Calculated results with some random noise added

Calculations on Cr_i diffusion in indium(III) oxide (Ia-3, cubic) (bixbyite, +3 charge state, unpaired electrons: 3) with approximate r2SCAN meta-GGA (remark: r2SCAN's barrier changed by -0.30 eV from the smaller supercell to the larger, so it may not be converged in the cell's size) yield a migration energy (Em) for three-dimensional transport of 1.54 eV. Calculations on the Cl–vacancy pair moving on the O sublattice in yttrium aluminum garnet (Ia-3d, cubic) (garnet, +3 charge state) with approximate HSE06 hybrid DFT yield a migration energy (Em) for three-dimensional transport of 1.99 eV.